The numbers that follow are not calculations or measurements: all are machine-learned estimates of what the specified method would give. Some random noise has been added.

Using estimated r²SCAN, we find that the work of separation (relaxed, with the impurity staying on whichever surface gives the lower energy) for B-terminated niobium diboride (0001) (aluminium diboride structure) coated with rhodium(001), with 8.6 sulfur atoms per square nanometre at the boundary (remark: not checked against measurements) is 0.2 J/m2.
For palladium(001)/Pd-terminated PdCoO2(0001) (delafossite structure) with sulfur at a dose of 1.2e15 cm^-2 between film and substrate (remark: not checked against measurements), we find the estimated r²SCAN relaxed work of separation (impurity left on the energetically preferred surface) to be 1.9 J/m2.
Turning to zirconia(001) (tetragonal zirconia structure) coated with cobalt(0001), with fluorine at a coverage of 0.67 ML at the boundary (remark: not checked against measurements), the estimated r²SCAN relaxed work of separation amounts to 0.3 J/m2.
Property: work of adhesion (energy per area to part the interface into relaxed surfaces, leaving the impurity where the energy is lower); system: the titanium nitride (001)/Ta-terminated Ta2AlC(0001) (211 MAX structure) boundary decorated with nitrogen at a dose of 7.2e14 cm^-2 (remark: not checked against measurements); estimated r²SCAN value: 1.14 J/m2.
The value we adopt for the estimated r²SCAN relaxed film-substrate work of separation of the calcium(001)-on-WC-terminated ditungsten carbide (110) (ζ-Fe2N structure) interface carrying 3.3e14 atoms/cm² of sulfur (remark: not checked against measurements) is 2.3 J/m2.
The estimated r²SCAN functional places the work of separation after relaxation for rhodium(111) on Si-terminated lanthanum oxyorthosilicate (010) (X1 oxyorthosilicate structure) with an amount of nitrogen equivalent to 1/3 ML trapped beneath the film (remark: not checked against measurements) at 0.5 J/m2.
As for titanium nitride (001) (rock salt structure) covered first with boron impurities at 4.2e14 cm⁻² and then with palladium(001) (remark: this method has passed no lab check, and failed one on pairs that react), the relaxed work of separation (impurity left on the energetically preferred surface) with estimated r2SCAN+rVV10 comes out at 2.3 J/m2.
The work of separation (relaxed separated slabs minus the joined interface, per unit area, with the impurity on its preferred side) obtained with estimated r2SCAN+rVV10 for yttrium fluoride (001) (β-YF3 structure) coated with ruthenium aluminide (110), with 8.0 atoms/nm² of boron at the boundary (remark: this method failed a lab check: a work of adhesion's change between two substrates) is 0.68 J/m2.
According to estimated r2SCAN+rVV10, the film-substrate work of separation (including relaxation, with the impurity remaining on the surface where it is more stable) for silver(111) on lanthanum oxybromide (001) (matlockite structure) with 1.3e15 oxygen atoms per square centimetre trapped beneath the film (remark: this method failed a lab check: a work of adhesion's change between two substrates) equals 0.3 J/m2.
